Machine-learning estimates, not calculations

Within ML-HSE06, Lu occupying one Hf site and Se on the O sublattice on neighbouring sites in polar orthorhombic HfO2 is found to have a neutral complex dissociation energy of 1.34 eV.
The Ga_C-Cl_i complex in 3C-SiC in F-43m was studied in surrogate HSE06, where its complex binding energy, Ga_C(0) + Cl_i(+1) → Ga_C–Cl_i(+1) equals 0.84 eV.
C occupying one N site paired with Y at a site normally held by Ga at nearest-neighbour distance in α-GaN was studied in ML-HSE06, where its binding energy (positive if they attract) (C_N(-1) + Y_Ga(0) → C_N–Y_Ga(-1)) equals -0.43 eV.